Surrogate-model predictions

{"formula": "Fd-3m NdMg2(111)/Fm-3m TiC(100) interface", "xc": "ML-r2SCAN+rVV10", "separation work [J m⁻²]": 2.19}
{"formula": "Cmcm VB(001)/Pm-3m SrTiO3(110) interface", "xc": "ML-r2SCAN+rVV10", "remark": "this method failed a lab check: work of separation", "separation work [J m⁻²]": 1.62}
{"formula": "Pnma IrGe(011) on I-42d MgGeP2(100)", "xc": "ML-r2SCAN+rVV10", "remark": "this method failed a lab check: work of separation", "separation work [J m⁻²]": 1.89}
{"formula": "Pm-3m TbHg(111)/R-3 MgTiO3(0001) interface", "xc": "ML-r2SCAN+rVV10", "remark": "this method failed a lab check: work of separation", "separation work [J m⁻²]": 2.24}
{"formula": "P63/mmc Mg(10-11) on Cc BiScO3(010)", "xc": "ML-r2SCAN+rVV10", "remark": "this method failed a lab check: work of separation", "separation work [J m⁻²]": 2.22}
{"formula": "Fm-3m HoS(100)/Fm-3m TaN(100) interface", "xc": "ML-r2SCAN+rVV10", "separation work [J m⁻²]": 1.45}
{"formula": "Cmce Ga(100)/Fm-3m Mg2Ge(111) interface", "xc": "ML-r2SCAN+rVV10", "remark": "this method failed a lab check: work of separation", "separation work [J m⁻²]": 1.12}
{"formula": "Cmcm VB(111) on I4/mmm In(110)", "xc": "ML-r2SCAN+rVV10", "separation work [J m⁻²]": 2.09}
{"formula": "I-42d CuInS2(110) on F-43m AlAs(110)", "xc": "ML-r2SCAN+rVV10", "separation work [J m⁻²]": 1.63}
{"formula": "R-3m Bi(01-12)/P6_3mc BeO(11-20) interface", "xc": "ML-r2SCAN+rVV10", "remark": "this method failed a lab check: work of separation", "separation work [J m⁻²]": 0.33}
{"formula": "F-43m InP(110)/Fm-3m PbTe(110) interface", "xc": "ML-r2SCAN+rVV10", "separation work [J m⁻²]": 0.45}
{"formula": "Pm-3n W(100)/Fd-3m Si(110) interface", "xc": "ML-r2SCAN+rVV10", "remark": "this method failed a lab check: work of separation", "separation work [J m⁻²]": 4.31}